# ML estimates for materials that may not exist (not first-principles results)

When a Fm$\bar{3}$m tantalum nitride (100)/R$\bar{3}$m RbLaO$_2$(10$\bar{1}$4) junction is calculated with ML-r2SCAN+rVV10 (remark: this method failed a lab check), the work of separation is 1.0 J/m². When a P$\bar{3}$m1 zirconium diselenide (0001)/P6$_3$/mmc potassium arsenide (0001) junction, coincidence cell 2 is calculated with ML-r2SCAN+rVV10 (remark: this method failed a lab check), the work of separation is 0.6 J/m².